Machine-learning estimates, not calculations

With ML-estimated r²SCAN+rVV10, we obtain for cubic NiAl (110)/tetragonal Mo3B2 (100) a work of separation (WoS) of 3.73 J m-2. With ML-estimated r²SCAN+rVV10, we obtain for oP10-CrB4 (101)/B2 YAg (100) a work of separation (WoS) of 3.21 J m-2. Calculations on orthorhombic FeP2 (001)/layered LiNbO2 (0001) with ML-estimated r²SCAN+rVV10 yield a work of separation (WoS) of 1.24 J m-2. With ML-estimated r²SCAN+rVV10, we obtain for the Na (110)–N-terminated Ta2N (0001) (ε-Fe2N type) interface (remark: this method has passed no lab check, and failed one on pairs that react) an interfacial cleavage energy of 1.41 J m-2. With ML-estimated r²SCAN+rVV10, we obtain for orthorhombic W2C (010)/rutile RuO2 (110) a work of separation (WoS) of 3.8 J m-2. With ML-estimated r²SCAN+rVV10, we obtain for tetragonal Ni2B (110)/cubic LaMg (110) a work of separation (WoS) of 3.59 J m-2. Calculations on hexagonal ScB2 (0001)/rhombohedral MgPdF6 (01-12) with ML-estimated r²SCAN+rVV10 (remark: this method failed a lab check: work of separation) yield a work of separation (WoS) of 8.64 J m-2. With ML-estimated r²SCAN+rVV10, we obtain for cubic DyH2 (111)/wurtz-stannite Cu2CdSiS4 (010) (remark: this method failed a lab check: work of separation) a work of separation (WoS) of 1.21 J m-2. With ML-estimated r²SCAN+rVV10, we obtain for orthorhombic CaAg (001)/palmierite-type Ba3P2O8 (0001) (remark: this method failed a lab check: work of separation) a work of separation (WoS) of 0.66 J m-2. With ML-estimated r²SCAN+rVV10, we obtain for fcc Au (110)/tetragonal VNi3 (101) a work of separation (WoS) of 4.22 J m-2. With ML-estimated r²SCAN+rVV10, we obtain for Fm-3m SrF2(110) on R-3m CaCN2(11-20) a work of separation (WoS) of 0.82 J m-2. With ML-estimated r²SCAN+rVV10, we obtain for Fd-3m LiGa(111) on P42/mnm CoGa3(111) a work of separation (WoS) of 1.54 J m-2.